Tl3Ba2NpS6 [C2/m] / ML-r²SCAN+rVV10 shifted to the HSE06 gap / index of refraction n for 589 nm light 2.8
V₃AuC₂ [P6₃/mmc, #194] / ML-r2SCAN meta-GGA / phonon band centre 351 1/cm
hexagonal carbon (0001)/cubic LaNi₂ (111) / ML-r²SCAN+rVV10 / junction contact potential 1.3 eV
SrPrAlO₄ [I4mm, #107] / ML-r²SCAN+rVV10 (remark: 4f moments left out) / net magnetization 0.00 μ_B/atom
body-centered cubic potassium (111)/rhombohedral Ge₄As₂Te₇ (0001) / ML-r²SCAN+rVV10 / shortest interatomic distance across the interface 3.4 Å
BeSiAsSb [Cc, #9] / ML-HSE06 hybrid DFT / volume 22 A^3/atom
Ca₂Mg₅Sn₆Rh₁₀ [P6/mmm, #191] / ML-r2SCAN meta-GGA / real part of the dielectric function at 633 nm -5
BeAs₂ [C2/c, #15] / ML-r²SCAN+rVV10 / estimated minimum direct band gap with spin-orbit coupling 0.7 eV